Estimates for ideal, clean interfaces

We ran ML-estimated r2SCAN+rVV10 on the interface between Ru(0001) and NiGe(011) (remark: this method has passed no lab check, and failed one on pairs that react) and found that its separation work is 3.21 J/m^2.
We ran ML-estimated r2SCAN+rVV10 on the interface between Re(0001) and quartz-structured SiO2(0001) (remark: this method failed a lab check: a work of adhesion's change between two substrates) and found that its separation work is 0.35 J/m^2.
We ran ML-estimated r2SCAN+rVV10 on orthorhombic CaAg(010) grown on aragonite-type LaBO3(011) (remark: this method failed a lab check: work of separation) and found that its ideal work of separation (W_sep) is 1.34 J/m^2.
We ran ML-estimated r2SCAN+rVV10 on rutile IrO2(100) grown on tetragonal Nb5Ge3(110) and found that its ideal work of separation (W_sep) is 4.69 J/m^2.
We ran ML-estimated r2SCAN+rVV10 on rock-salt InTe(111) grown on trigonal SrZn2As2(0001) (remark: this method failed a lab check: work of separation) and found that its ideal work of separation (W_sep) is 0.79 J/m^2.
We ran ML-estimated r2SCAN+rVV10 on the interface between Al(001) and Ti2N(101) (remark: this method has passed no lab check, and failed one on pairs that react) and found that its separation work is 2.93 J/m^2.
When tetragonal InGaP2(100) [zincblende (110)] grown on cubic Cu3TaSe4(110) is calculated with ML-estimated r2SCAN+rVV10, the ideal work of separation (W_sep) is 0.83 J/m^2.
When hexagonal SrIn2P2(0001) grown on trigonal SrZn2P2(0001) is calculated with ML-estimated r2SCAN+rVV10, the ideal work of separation (W_sep) is 1.27 J/m^2.
When tetragonal SnO2(110) grown on orthorhombic RuSb2(101) is calculated with ML-estimated r2SCAN+rVV10, the ideal work of separation (W_sep) is 1.64 J/m^2.
When orthorhombic Ta3S2(010) grown on fcc Ni(111) is calculated with ML-estimated r2SCAN+rVV10, the ideal work of separation (W_sep) is 1.55 J/m^2.
When 1:2 ordered perovskite Ba3MgNb2O9(10-12) grown on cubic SrZrO3(110) is calculated with ML-estimated r2SCAN+rVV10, the ideal work of separation (W_sep) is 2.73 J/m^2.
When Cmcm ScGe2(001) on P-421c Pd4Se(110) is calculated with ML-estimated r2SCAN+rVV10, the ideal work of separation (W_sep) is 3.58 J/m^2.
We ran ML-estimated r2SCAN+rVV10 on cubic SrF2(111) grown on rhombohedral B(01-12) and found that its ideal work of separation (W_sep) is 1.24 J/m^2.
When rhombohedral AlF3(11-20) grown on cubic RbBr(110) is calculated with ML-estimated r2SCAN+rVV10, the ideal work of separation (W_sep) is 0.39 J/m^2.
When Pm-3m SrMnO3(110) on I4mm BaSrTi2O6(100) [perovskite (110)] is calculated with ML-estimated r2SCAN+rVV10, the ideal work of separation (W_sep) is 2.2 J/m^2.
When cubic Co2MnGa(110) grown on L12 ScRh3(110) is calculated with ML-estimated r2SCAN+rVV10, the ideal work of separation (W_sep) is 4.38 J/m^2.